compound, symmetry, system, method, remark, result
Ba(C3)Br, I-43d, -, "ML-r2SCAN, averaged at 300 K, over all directions", -, mean hole mass 1.35 mₑ
PdGd2SeO6, "P2_1/c, monoclinic", (11-3) facet, ML-r2SCAN, -, ionization energy 5.31 eV
MgZn3Se4, P3m1, Li on Zn's site, ML-DD-RSH-CAM, further charges may be stable, transition level above valence band (0/-1) 0.44 eV
RaSbO2H, "Cmcm, orthorhombic", -, ML-r2SCAN, -, formation energy -1.74 eV/atom
Cd solute in hcp Co at 600 K, -, -, ML-r2SCAN, -, free energy of segregation to grain boundaries -0.59 eV
non-crystalline Zr0.26Sn0.16Se0.27S0.31, -, -, ML-r2SCAN+rVV10, a learned potential made the glass, formation energy -1.03 eV/atom
H2Pd2Rh2C4Se7O, "P1, triclinic", evaluated at temperature T = 300 K, ML-r2SCAN, -, isotopically pure lattice thermal conductivity 4.0 W/(m K)
C14H10F3PS, "P-1, triclinic", -, ML-r2SCAN+rVV10, -, mean electron effective mass 5.8 m_e
Mg4Ru2O9 (magnesium ruthenium oxide), "P2_1/c, monoclinic", "Mg/Ru site exchange, charge: 0", ML-r2SCAN, -, energy to exchange two nearby atoms 1.26 eV
BiRh2AlIn4O12, "C2, monoclinic", "neutral Bi-site vacancy (V_Bi), μ_Bi at the Bi-rich limit", ML-r2SCAN, -, formation energy 3.48 eV
MgBr2 (0001)/Cr2O3 (01-12) interface, -, -, ML-r2SCAN+rVV10 with HSE06 band edges, -, valence offset (film less substrate) -1.39 eV
amorphous Si51Nb49 oxide, -, -, ML-r2SCAN, a learned potential made the glass, static dielectric constant 9.4
β-Al0.75Ga1.25O3/β-AlIn0.5Ga0.5O3 on β-Al1.5In0.5O3(001), -, -, an ML model of a dielectric-dependent hybrid + SOC, this method failed a lab check, electron barrier from the first layer into the second -0.49 eV
Ta3Te4Se2, "C2/m, monoclinic", -, "ML-r2SCAN+rVV10, quasi-harmonic to first order", -, mean linear thermal expansion at 300 K by r2SCAN 16.1 10⁻⁶/K
NaClSn2F10·2H2O, "C2/m, monoclinic", -, ML-GW (G₀W₀@HSE06), -, predicted band gap 8.52 eV
Au4In3Sn, Pmm2, (001) surface, ML-RPBE, -, adsorption energy of C by RPBE 4.46 eV
ML GeSe on an Au (100) electrode, -, -, ML-r2SCAN+rVV10 with HSE06 band edges, this method failed a lab check, electron barrier 1.00 eV
BaLaAlTiO6, Cm, -, ML-r2SCAN, without LO-TO splitting, highest zone-center phonon frequency 770 cm-1
non-crystalline Ga0.71Ta0.19Si0.1O1.74, -, -, ML-r2SCAN, a learned potential made the glass, static dielectric constant 11.1
"InAs/GaAs interface, strained to Al0.0625Ga0.9375Sb (001)", -, -, ML-HSE06 + SOC, this method failed a lab check, hole barrier from the first layer into the second -0.32 eV
AgGa3Sb2Se2, P-4m2, -, ML-r2SCAN+rVV10, -, bulk modulus 57 GPa
NbAl3/AlN (0001) metal-semiconductor junction, -, -, ML-r2SCAN, -, interface energy 1.97 J/m²
CuCdTi2O6 (copper cadmium titanium oxide), "R3, rhombohedral", -, ML-HSE06, -, predicted band gap 3.25 eV
Cs2CN2, C2/m, -, ML-r2SCAN, -, mean lattice thermal conductivity with one isotope of each element at 300 K by the Boltzmann equation in r2SCAN 0.99 W/(m K)
MgIn on N-terminated diamond(001), -, -, ML-r2SCAN, -, interface energy 2.25 J/m²
NaTi2(PO4)3, R-3c, -, ML-HSE06, -, predicted band gap 4.36 eV
CoSi on GaN(10-10), -, -, ML-r2SCAN, -, interface energy 2.07 J/m²
"PbHfxGe1−xO3 (x = 0.5)/CaSnO3 interface, strained to CaZr0.75Ti0.25O3 (001)", -, -, an ML model of a dielectric-dependent hybrid + SOC, this method failed a lab check, hole barrier from the first layer into the second 1.53 eV
double perovskite UCaSr2O6, -, (11-1) facet, an ML model of the study of adsorption in HSE06 (starting from r2SCAN's structures), -, adsorption energy of O by HSE06 2.48 eV
Sr4Bi2O9 (strontium bismuth oxide), "P2_1/c, monoclinic", (10-1) facet, ML-r2SCAN, -, ionization energy 5.05 eV
Sc-Co-Ni-W compound Sc6Co11Ni4W3, "P4/nbm, tetragonal", -, ML-r2SCAN, -, plasma frequency 2.03 eV
Pb2CO5, "C2/m, monoclinic", "(100) facet, from the bulk band edges", ML-r2SCAN, -, ionization energy 6.31 eV